Rough figures, taken from calculations and perturbed at random

{"compound": "ferroelectric orthorhombic HfO2", "system": "Y on Hf's site next to Zr on Hf's site", "method": "approximate HSE06", "complex binding energy for total charge 0 [eV]": 0.01}
{"compound": "wurtzite GaN", "system": "nearest-neighbor pair of an extra, interstitial F atom and a Zn atom occupying a Ga site", "method": "approximate HSE06", "remark": "Zn_Ga–F_i can rearrange into a lower defect", "transition level above valence band (0/-1) [eV]": 1.35}
{"compound": "HfSiO4", "space_group": "I41/amd", "system": "migration of interstitial F, zircon-type, charge -1", "method": "approximate r2SCAN", "migration barrier (along [0 0 1]) [eV]": 0.04}
{"compound": "SiGe, ordered as zinc blende (the real alloy is random)", "system": "Ge vacancy next to a vacant Ge site", "method": "approximate HSE06", "remark": "v_Ge–v_Ge(0) can rearrange into a lower defect; v_Ge–v_Ge(-1) can rearrange into a lower defect", "(0/-1) level measured from the valence band maximum [eV]": 0.63}
{"compound": "diamond", "system": "interstitial Sn atom in charge state 0, unpaired electrons: 2", "method": "approximate r2SCAN", "remark": "If the spin changes on the way, to 0 unpaired electrons, the barrier in r2SCAN could be as low as 5.76 eV; If the spin changes on the way, to 0 unpaired electrons, the barrier in HSE06 could be as low as 5.79 eV; In r2SCAN, in the smaller cell, this record's own spin lies at only 5.92 eV at the highest saddle of the path with 0 unpaired electrons", "migration barrier (in all three dimensions) [eV]": 6.89}
{"compound": "ZnO", "space_group": "P63mc", "system": "C on the O site paired with a O vacancy with charge 0, wurtzite", "method": "approximate r2SCAN", "migration barrier (in all three dimensions) [eV]": 1.86}
{"compound": "bulk hexagonal BN", "system": "Be on B's site next to Mg on B's site", "method": "approximate HSE06", "remark": "Be_B–Mg_B(-1) has rearranged away from the named sites", "association energy for Be_B(-1) + Mg_B(0) → Be_B–Mg_B(-1) [eV]": 0.74}
{"compound": "monoclinic ZrO2", "system": "nearest-neighbor pair of a Hf_Zr substitution and carbon substituting for oxygen", "method": "approximate HSE06", "remark": "the host may rearrange around C_O(+4)", "association energy for C_O(+4) + Hf_Zr(0) → C_O–Hf_Zr(+4) [eV]": -0.05}
{"compound": "4H-SiC", "space_group": "P63mc", "system": "vanadium (V, which isn't a vacancy) on Si's site next to a vacancy of C", "method": "approximate hybrid DFT (HSE06)", "binding energy of the complex (> 0 is attractive) for (vanadium_{Si}-V_{C})²⁻ formed from vanadium_{Si}¹⁻ + V_{C}¹⁻ [eV]": 2.73}
{"compound": "GaAs", "space_group": "F-43m", "system": "N on interstitial sites with charge -1, zinc-blende", "method": "approximate r2SCAN", "diffusion barrier (in all three dimensions) [eV]": 1.75}
{"compound": "In2O3", "system": "interstitial Co in the +2 charge state, bixbyite, unpaired electrons: 3", "method": "approximate r2SCAN", "migration barrier (in all three dimensions) [eV]": 0.9}
{"compound": "β-Ga2O3", "space_group": "C2/m", "system": "In on Ga's site next to In on Ga's site", "method": "approximate HSE06", "energy released by the reaction In_Ga(0) + In_Ga(0) → In_Ga–In_Ga(0) [eV]": -0.47}
{"compound": "rock-salt MgO", "system": "Ti on Mg's site next to interstitial H", "method": "approximate HSE06", "energy gain upon Ti_Mg(+1) + H_i(+1) → Ti_Mg–H_i(+2) [eV]": -0.32}
{"compound": "tetragonal SrTiO3", "system": "Nb on Ti's site next to interstitial H", "method": "approximate HSE06", "remark": "sensitive to the host's soft mode; the perfect host can distort, which the reference lacks", "complex binding energy with E_F at the host's own trapped hole's level [eV]": -0.58}
{"compound": "silicon", "system": "substitutional Ge on the Si sublattice beside an Au_Si substitution", "method": "approximate HSE06", "binding energy (positive if they attract) (between neutral defects) [eV]": -0.16}
{"compound": "θ-Al2O3", "space_group": "C2/m", "system": "one Mg atom in place of a host Al atom directly beside a vacancy left by a missing Al atom", "method": "approximate HSE06", "remark": "Mg_Al–v_Al(+2) can rearrange into a lower defect; the host may rearrange around Mg_Al–v_Al(+2); Mg_Al–v_Al can rearrange into a lower defect; the host may rearrange around v_Al(+1)", "binding energy (attraction positive) for Mg_Al(+1) + v_Al(+1) → Mg_Al–v_Al(+2) [eV]": 0.59}
{"compound": "wurtzite AlN", "space_group": "P63mc", "system": "C on N's site next to Sc on Al's site", "method": "approximate HSE06", "remark": "C_N–Sc_Al(+4) may not be converged", "+4/+3 charge-state transition energy above the VBM [eV]": 0.4}
{"compound": "InGaZnO4", "space_group": "P2/m", "system": "one Zn atom in place of a host Ga atom adjacent to Sn at a site normally held by In, an ordered alloy", "method": "approximate HSE06", "binding energy for all-neutral constituents [eV]": 1.86}
{"compound": "GeO2", "space_group": "P42/mnm", "system": "W interstitial in charge state +3, rutile, unpaired electrons: 1", "method": "approximate HSE06", "migration barrier (along [0 0 1]) [eV]": 2.42}
{"compound": "sphalerite (ZnS)", "system": "Al atom occupying a Zn site paired with Na substituting for Zn", "method": "approximate HSE06", "binding energy of the neutral pair [eV]": 4.07}
{"compound": "LaAlO3", "space_group": "R-3c", "system": "-1 state of Br atom at an interstitial site, rhombohedral", "method": "approximate r2SCAN", "migration barrier (in all three dimensions) [eV]": 1.31}
{"compound": "HfZrO4", "space_group": "Pc", "system": "F on O's site next to Ti on Hf's site, an ordered alloy", "method": "approximate HSE06", "complex binding energy for total charge +2 [eV]": 0.3}
{"compound": "alpha-quartz SiO2", "system": "complex of a N_O substitution and S at an O site", "method": "approximate HSE06", "charge-conserving binding energy for N_O(0) + S_O(+1) → N_O–S_O(+1) [eV]": 1.5}
{"compound": "CaF2", "space_group": "Fm-3m", "system": "+2 state of Be in interstitial configuration, fluorite-type", "method": "approximate r2SCAN", "energy barrier for diffusion (excluding formation) (in all three dimensions) [eV]": 0.76}